Estimates, from a fitted model

compound | ML-estimated enthalpy of formation ΔH_f [eV per atom]
ZrZnO3 -3.0
PrPt3 -0.8
PbFe(SiO3)2 -2.4
Li2H8SO4 -1.2
Ag2RuO3 -0.66
SrLu2O4 -3.7
PdSb3 -0.28
TbFO -4.2
Ba2Ho2O5 -3.5
Li4VO5 -2.4
ZnBr2O6 (space group C2/c) -0.36
SrSnHI3 -1.0
Ca5Rh3 (space group I4/mcm) -0.36
LiCo2Si -0.38
TaFeS (space group P-62m) -0.65
PF3 -2.4
AgLiY2F8 -3.6
CaAgAsO4 -1.9
As2Er2MoSb2 -0.80
HfFe -0.29
CsK9Mn6ZnCl24 -2.0
Ge0.9856Sn0.01Te -0.23
HfS2O6 -2.1
CaCo2Ni2Ge3 -0.40